Machine-learned estimates follow: all values approximate what the named method would give, and none is a calculation or measurement. Some random noise has been added.

Our ML-predicted DFT-HSE06 estimate of the total association energy (energy released when the vacancy and all dopants come together, all species neutral) for a complex of one vacancy and two C and two Zn on adjoining lattice sites in diamond cubic Si (Fd-3m, cubic) is about 4.8 eV.
Within ML-predicted DFT-HSE06, the neutral-interstitial binding energy for the defect in diamond cubic Si (Fd-3m) made by adding an interstitial manganese atom to the dopant-decorated vacancy C3V comes to about 2.87 eV.
Modelling the vacancy-centred TeSn3V cluster in Si (silicon) with ML-predicted DFT-HSE06, one finds that the vacancy-dopant cluster binding energy (amount by which the neutral cluster lies below all its isolated neutral parts) is 5.4 eV.
Our ML-predicted DFT-HSE06 estimate of the complex binding energy for neutral defects (positive = bound) for the Cu-Ge pair (Cu_{Si}–Ge_{Si}) in diamond cubic silicon (Fd-3m) is 0.3 eV.
In ML-predicted DFT-HSE06, the binding energy E_b (neutral defects, energy cost of separating the pair) associated with interstitial C adjacent to interstitial B in zinc-blende SiGe (modeled as an ordered alloy) is 2.5 eV.
For F on Si's site next to Nb on Si's site in diamond cubic Si (Fd-3m), the ML-predicted DFT-HSE06 binding energy for neutral pair from neutral constituents (> 0 is attractive) is 2.22 eV.
Note that the ML-predicted DFT-HSE06 total neutral-cluster binding energy for the vacancy-centred Be2NV cluster in Si-I is 5.1 eV.
System: the vacancy-dopant cluster Al4V in Si-I; functional: ML-predicted DFT-HSE06; total binding energy (neutral cluster relative to all its separate neutral parts, positive if bound): 5.1 eV.
For a single zirconium interstitial bound to a complex of one vacancy and two Bi on adjoining lattice sites in Ge, the incremental binding energy (separate cluster and interstitial minus the combined complex, all neutral) expected from ML-predicted DFT-HSE06 is 2.0 eV.
Using ML-predicted DFT-HSE06, we find that the binding energy E_b (energy cost of separating the pair) for neutral defects for Si on Ge's site next to interstitial Au in diamond-cubic Ge (Fd-3m) is about 0.2 eV.
Turning to Ti on Si's site next to vanadium on Si's site in diamond cubic Si (Fd-3m), the ML-predicted DFT-HSE06 binding energy (positive if they attract) (between neutral defects) amounts to 1.3 eV.
Note on one chlorine atom in an interstitial position added to a vacancy with one B on neighbouring lattice sites in Si (remark: all defects neutral): binding energy of the added interstitial with ML-predicted DFT-HSE06 is about 4.6 eV.
ML-predicted DFT-HSE06 | a vacancy decorated with one C and one Ge on adjacent substitutional sites in diamond cubic Si (#227) | total neutral-cluster binding energy | 1.26 eV
Result for the Hfᵢ–Zr_Si complex in diamond cubic silicon, ML-predicted DFT-HSE06 level, binding energy (positive if they attract) (between neutral defects): 1.4 eV.
Property: trapping energy (energy released when the neutral cluster binds one more neutral interstitial); system: diamond cubic Si containing the silver interstitial attached to a single Se3V defect; ML-predicted DFT-HSE06 value: about 2.5 eV.
The ML-predicted DFT-HSE06 binding energy (neutral pair from neutral constituents, energy cost of separating the pair) for the Zr_Ge–Ru_Ge complex in diamond-cubic germanium (Fd-3m) is 1.6 eV.
For Au replacing Ge paired with a Ru interstitial (Au_Ge–Ru_i) in zinc-blende Si0.5Ge0.5 (chemically ordered alloy), the binding energy E_b for neutral pair from neutral constituents (positive = bound) at the ML-predicted DFT-HSE06 level of theory is 1.7 eV.
